Surrogate-model predictions for known or invented materials:

ML-r2SCAN+rVV10 run on In (R-3m), dilute Zn solute finished: E_sol relative to the pure solute element = 0.48 eV
ML-r²SCAN run on Mo (Im-3m), single tin impurity atom finished: E_sol relative to the pure solute element = 0.58 eV
ML-r²SCAN run on A15 W, single silicon impurity atom finished: E_sol relative to the pure solute element = 0.19 eV